Surrogate-model predictions

With ML-predicted r2SCAN+rVV10, we obtain for ScAl3(100) (Pm-3m)/LaLuO3(001) (Pnma) (remark: this method failed a lab check: work of separation) an ideal work of separation (W_sep) of 1.7 J/m^2.
Calculations on Nb2GaC(0001) (P6_3/mmc)/KBrO3(11-20) (R3m) with ML-predicted r2SCAN+rVV10 (remark: this method failed a lab check: work of separation) yield an ideal work of separation (W_sep) of 7.1 J/m^2.